Machine-learning estimates, not calculations

We ran ML-estimated r2SCAN+rVV10 on a cubic LuPd(110)/trigonal Li2ZrF6(10-10) stack (remark: this method failed a lab check: work of separation) and found that its work of separation is 0.84 J/m². When P63/mmc Ti2AlN(0001) on I-42d AgGaSe2(103) is calculated with ML-estimated r2SCAN+rVV10 (remark: this method failed a lab check: work of separation), the work of separation is 3.2 J/m². When Fm-3m NbN(100) on I4/mmm La2BiO2(103) is calculated with ML-estimated r2SCAN+rVV10, the work of separation is 1.36 J/m². We ran ML-estimated r2SCAN+rVV10 on Pm-3m TmIn3(100) on I-42d ZnSnSb2(100) (remark: this method failed a lab check: work of separation) and found that its work of separation is 1.29 J/m². We ran ML-estimated r2SCAN+rVV10 on an orthorhombic Ni2Si(001)/TiO2(101) (I4_1/amd) stack (remark: this method failed a lab check: work of separation) and found that its work of separation is 1.65 J/m². When an orthorhombic MoO3(100)/orthorhombic RuAs2(010) stack is calculated with ML-estimated r2SCAN+rVV10, the work of separation is 0.86 J/m². When a cubic LaZn(100)/t-HfO2(001) stack is calculated with ML-estimated r2SCAN+rVV10 (remark: this method failed a lab check: work of separation), the work of separation is 2.34 J/m². When a SiO2(100) (I-42d)/rhombohedral BaTiF6(01-12) stack is calculated with ML-estimated r2SCAN+rVV10, the work of separation is 2.07 J/m². We ran ML-estimated r2SCAN+rVV10 on an orthorhombic IrGe(011)/tetragonal Nb5Te4(110) stack and found that its work of separation is 1.25 J/m². When a monoclinic ZrS3(001)/trigonal BaSb2O6(10-11) stack is calculated with ML-estimated r2SCAN+rVV10, the work of separation is 0.29 J/m². When Immm Ti3B4(001) on F-43m DyNiSb(100) is calculated with ML-estimated r2SCAN+rVV10 (remark: this method failed a lab check: work of separation), the work of separation is 2.67 J/m². When an A15 Cr3Si(110)/tetragonal TiAl(101) stack is calculated with ML-estimated r2SCAN+rVV10, the work of separation is 4.48 J/m². When a hexagonal TaB2(0001)/cubic Nb3Pt(110) stack is calculated with ML-estimated r2SCAN+rVV10, the work of separation is 5.95 J/m². We ran ML-estimated r2SCAN+rVV10 on Pm-3n W(110) on Pnma ThS2(011) (remark: this method failed a lab check: work of separation) and found that its work of separation is 2.52 J/m². When a cubic CoO(100)/tetragonal Cu2HgSiTe4(001) stack is calculated with ML-estimated r2SCAN+rVV10, the work of separation is 0.88 J/m². We ran ML-estimated r2SCAN+rVV10 on a tetragonal TiAl3(112)/cubic VN(100) stack and found that its work of separation is 1.98 J/m². We ran ML-estimated r2SCAN+rVV10 on a cubic Laves phase LuIr2(111)/CaCu5-type ThIr5(11-21) stack and found that its work of separation is 4.42 J/m². We ran ML-estimated r2SCAN+rVV10 on I4/mcm Hf2Si(211) on Fm-3m MgO(100) (remark: this method failed a lab check: work of separation) and found that its work of separation is 1.12 J/m². We ran ML-estimated r2SCAN+rVV10 on a hexagonal La10Si8O3(10-10)/TiO2(101) (P4_2/mnm) stack (remark: this method failed a lab check: work of separation) and found that its work of separation is 1.67 J/m². We ran ML-estimated r2SCAN+rVV10 on a cubic V3Sb(100)/rhombohedral CaMgC2O6(10-14) stack (remark: this method failed a lab check: work of separation) and found that its work of separation is 1.11 J/m². When Pm-3m ThRh3(111) on R3m MoS2(0001) is calculated with ML-estimated r2SCAN+rVV10 (remark: this method failed a lab check: work of separation), the work of separation is 1.47 J/m². We ran ML-estimated r2SCAN+rVV10 on a tetragonal NbAs(001)/NaCl-type PaAs(100) stack and found that its work of separation is 3.41 J/m². We ran ML-estimated r2SCAN+rVV10 on a hexagonal Cr2AlC(0001)/tetragonal Na2HgO2(001) stack (remark: this method failed a lab check: work of separation) and found that its work of separation is 0.64 J/m². When Pnnm RuSb2(010) on I-42d AgInSe2(101) is calculated with ML-estimated r2SCAN+rVV10, the work of separation is 0.93 J/m². When P63/mmc Ti2GaN(0001) on P21/c NdPO4(010) is calculated with ML-estimated r2SCAN+rVV10 (remark: this method failed a lab check: work of separation), the work of separation is 1.68 J/m². When Nb(110) deposited on IrSi(011) is calculated with ML-estimated r2SCAN+rVV10 (remark: this method has passed no lab check, and failed one on pairs that react), the work of separation is 4.2 J/m². When a delafossite PtCoO2(0001)/hexagonal CuS(0001) stack is calculated with ML-estimated r2SCAN+rVV10, the work of separation is 3.39 J/m². When Cmcm TiSi2(010) on Fm-3m RbI(100) is calculated with ML-estimated r2SCAN+rVV10 (remark: this method failed a lab check: work of separation), the work of separation is 0.53 J/m². When Al3Sc(111) deposited on OsO2(101) is calculated with ML-estimated r2SCAN+rVV10 (remark: this method has passed no lab check, and failed one on pairs that react), the work of separation is 3.56 J/m². When an ε-Ni3N(0001)/tetragonal Y2BiO2(001) stack is calculated with ML-estimated r2SCAN+rVV10, the work of separation is 3.65 J/m². When Pt3Sn(111) deposited on Ni2B(112) is calculated with ML-estimated r2SCAN+rVV10 (remark: this method has passed no lab check, and failed one on pairs that react), the work of separation is 3.46 J/m². When Pm-3m SrMg(100) on I4/mmm TiH2(112) is calculated with ML-estimated r2SCAN+rVV10, the work of separation is 1.62 J/m².